Values estimated by a neural network for possibly hypothetical materials:

When Ni replacing Sr (Ni_Sr) in Ba2SrTeO6 in R-3 (in the growth that favours it most) is calculated with ML-r²SCAN with HSE06 band edges (remark: further charges may be stable), the formation energy at the VBM for charge state -1 is 4.8 eV.
When Sr2Ca2Cd2CoP6 in Pm (at 300 K) is calculated with ML-r²SCAN+rVV10, the median τ of heat-carrying phonons is 11 ps.
When a-Al0.71Ta0.29O1.79 is calculated with ML-r²SCAN with HSE06's shift (remark: a learned potential made the glass; this method failed a lab check), the optical constant n at 633 nm is 1.84.
When Mg5P2Te2 in P2_1/m is calculated with ML-DFT-r2SCAN, the universal anisotropic index is 0.6.
We ran ML-DFT-r2SCAN on La4Ni2Sn3Ge in P2 and found that its elastic stiffness C12 is 48 GPa.
When CaAl2Ir in I4/m is calculated with ML-revTPSS, the min(E_non-FM) − EFM is 2 meV per magnetic atom.
When Sc3In3FeNi8Pt in R-3m is calculated with ML-DFT-r2SCAN, the 700–1350 nm absorption cross section per volume of a sphere in water in the small-particle limit is 5.7 μm²/μm³.
We ran ML-DFT-r2SCAN on Ba2V9NiCN3 in P4/m and found that its total magnetic moment per atom is 0.00 μ_B/atom.